Machine-learning estimates, not calculations

When hexagonal Nb4AlC3 (0001) with a tetragonal Ti5Si4 (001) overlayer is calculated with estimated r²SCAN+rVV10, the separation work is 3.86 J/m². When cubic BN (111)B with a rhombohedral InSe (0001) overlayer is calculated with estimated r²SCAN+rVV10, the separation work is 0.45 J/m². When orthorhombic RuSb2 (010) with a monoclinic BiVO4 (11-1) overlayer is calculated with estimated r²SCAN+rVV10, the separation work is 0.44 J/m². When Pm-3m HoHg(100) on Cmcm ZrSi2(010) is calculated with estimated r²SCAN+rVV10, the separation work is 3.69 J/m².